Surrogate-model predictions

| compound | functional | remark | W_sep [J m-2] |
|---|---|---|---|
| hexagonal ZnO(10-10) deposited on orthorhombic KCuO₂(010) | surrogate r2SCAN+rVV10 | - | 0.43 |
| Pna21 MgSiN2(100) on P42/mnm SnO2(100) | surrogate r2SCAN+rVV10 | - | 2.72 |
| tetragonal LaCuOSe(102) deposited on cubic Ba₂MgWO₆(100) | surrogate r2SCAN+rVV10 | - | 1.3 |
| tetragonal Zr₂Si(001) deposited on chalcopyrite AgInTe₂(001) | surrogate r2SCAN+rVV10 | this method failed a lab check: work of separation | 2.5 |
| D03 LaMg₃(110) deposited on hexagonal ZrB₂(10-11) | surrogate r2SCAN+rVV10 | - | 2.47 |
| cubic VH₂(110) deposited on cubic LaZn(110) | surrogate r2SCAN+rVV10 | - | 2.01 |
| P-3m1 Ni2In3(0001) on Fm-3m Rb2PtCl6(111) | surrogate r2SCAN+rVV10 | this method failed a lab check: work of separation | 0.55 |
| rhombohedral Sb(0001) deposited on tetragonal ZnF₂(100) | surrogate r2SCAN+rVV10 | this method failed a lab check: work of separation | 0.31 |
| tetragonal MnAl(001) deposited on orthorhombic CuTe(001) | surrogate r2SCAN+rVV10 | - | 1.45 |
| orthorhombic Nb₃B₄(101) deposited on orthorhombic RuSb₂(010) | surrogate r2SCAN+rVV10 | this method failed a lab check: work of separation | 2.35 |
| tetragonal Pd₄Se(110) deposited on cubic AlP(110) | surrogate r2SCAN+rVV10 | this method failed a lab check: work of separation | 2.58 |
| tetragonal Ti₅Si₄(001) deposited on cubic Ag₂O(100) | surrogate r2SCAN+rVV10 | this method failed a lab check: work of separation | 4.94 |
| cubic LuPd(110) deposited on hexagonal WC(10-10) | surrogate r2SCAN+rVV10 | - | 3.64 |
| P4/mbm Hf3Si2(100) on Ibam Ba2ZnSb2(010) | surrogate r2SCAN+rVV10 | this method failed a lab check: work of separation | 1.57 |
| Mo-terminated A15-type Mo₃Si(001)/Ta(110) interface | surrogate r2SCAN+rVV10 | this method has passed no lab check, and failed one on pairs that react | 4.53 |
| cubic ScNiSb(110) deposited on cubic Cs₂TeCl₆(110) | surrogate r2SCAN+rVV10 | - | 1.45 |
| rhombohedral HgIn(01-12) deposited on trigonal HfSe₂(0001) | surrogate r2SCAN+rVV10 | this method failed a lab check: work of separation | 0.44 |
| P4/mmm SrNb4O6(001) on Cmcm ZrGe2(001) | surrogate r2SCAN+rVV10 | - | 1.16 |
| tetragonal NbP(001) deposited on monoclinic Ba₃As₁₄(010) | surrogate r2SCAN+rVV10 | this method failed a lab check: work of separation | 2.15 |
| monoclinic TaSe₃(001) deposited on hexagonal YSi₂(11-20) | surrogate r2SCAN+rVV10 | - | 0.72 |
| hexagonal AuSn(10-10) deposited on tetragonal Fe₂B(101) | surrogate r2SCAN+rVV10 | - | 2.37 |
| tetragonal Zr₅Te₄(100) deposited on orthorhombic Sr₃P₄(010) | surrogate r2SCAN+rVV10 | this method failed a lab check: work of separation | 0.66 |
| cubic SrMg(100) deposited on orthorhombic CaNb₂O₄(100) | surrogate r2SCAN+rVV10 | this method failed a lab check: work of separation | 1.2 |
| cubic CsBr(100) deposited on orthorhombic Zn₂SnO₄(001) [spinel (100)] | surrogate r2SCAN+rVV10 | - | 0.48 |
| cubic ZrN(100) deposited on cubic LuRh₂(100) | surrogate r2SCAN+rVV10 | - | 2.92 |
| hexagonal TaB₂(0001) deposited on cubic HfO₂(111) | surrogate r2SCAN+rVV10 | this method failed a lab check: work of separation | 1.75 |
| hexagonal Hf(10-10) deposited on tetragonal Pt₂Si(101) | surrogate r2SCAN+rVV10 | - | 4.2 |
| I4/mcm W2B(101) on Fm-3m HgPo(100) | surrogate r2SCAN+rVV10 | - | 2.27 |
| orthorhombic perovskite-type NaTaO₃(001)/AgMg(110) interface | surrogate r2SCAN+rVV10 | this method failed a lab check: a work of adhesion's change between two substrates | 1 |
| B2 LiTl(110) deposited on cubic YPd₃(100) | surrogate r2SCAN+rVV10 | - | 2.49 |
| cubic HfRu(110) deposited on CsCl-type ErMg(110) | surrogate r2SCAN+rVV10 | - | 3.2 |
| MAX-phase Ti₂GaN(0001) deposited on hexagonal La(0001) | surrogate r2SCAN+rVV10 | - | 2.83 |